Crystal, Space group, Case, Method, Result
RaCa3Ti4O12, P4/mmm, calculated at 300 K, ML-r²SCAN, phonon thermal conductivity of the isotopically pure crystal 3.3 W m⁻¹ K⁻¹
B2AsP, R3m, -, ML-r2SCAN+rVV10, mean κ_lat at 300 K with no phonon–isotope scattering (r2SCAN phonon BTE) 300 W m⁻¹ K⁻¹
Sr4NF5, Immm, calculated at 300 K, ML-r²SCAN, phonon thermal conductivity of the isotopically pure crystal 3.4 W m⁻¹ K⁻¹
Be2SiTe4, Pnma, -, ML-r²SCAN, mean κ_lat at 300 K with no phonon–isotope scattering (r2SCAN phonon BTE) 9.3 W m⁻¹ K⁻¹